Estimates from a network trained on simulations for materials that may not exist.

When Sc2CrCu2SbPd2 (I4/mmm) is calculated with ML-r2SCAN, the estimated E_gap is 0.0 eV.
When HfTh2Zn4Cd8N12 (Cmmm) is calculated with ML-r2SCAN, the estimated E_gap is 0.2 eV.
When CaZnGa3 (I4mm) is calculated with ML-r2SCAN+rVV10, the estimated E_gap is 0.0 eV.
We ran ML-r2SCAN on Nb3OsSi4 (R3) and found that its estimated E_gap is 0.0 eV.
We ran ML-r2SCAN on LiY2NbSe4 (Immm) and found that its estimated E_gap is 0.0 eV.
When Ba5La2Pt2Au2O17 (P1) is calculated with ML-B3LYP, the estimated E_gap is 2.5 eV.
We ran ML-r2SCAN on TlSc4O3 (P6_3/mmc) and found that its estimated E_gap is 0.0 eV.
When CuSiSO2 (Pc) is calculated with ML-r2SCAN, the estimated E_gap is 0.4 eV.
We ran ML-r2SCAN+U on LaNbCrO6 (C2) and found that its estimated E_gap is 1.0 eV.
When MnAlBO5 (Pnma) is calculated with ML-r2SCAN+U, the estimated E_gap is 1.7 eV.
We ran ML-r2SCAN+rVV10 on C22H25NO5S (R3m) and found that its estimated E_gap is 3.7 eV.
When H6C5N4O (P1) is calculated with ML-r2SCAN+rVV10, the estimated E_gap is 3.4 eV.
When Zr7Ta8NiC16 (P-1) is calculated with ML-PBEsol, the estimated E_gap is 0.0 eV.
When LaMg2PtSi (R-3m) is calculated with ML-r2SCAN, the estimated E_gap is 0.0 eV.
We ran ML-r2SCAN+rVV10 on Ba4Mg3Al5 (P63/mmc) and found that its estimated E_gap is 0.0 eV.
We ran ML-r2SCAN on Ca3Ni6Si5 (Immm) and found that its estimated E_gap is 0.0 eV.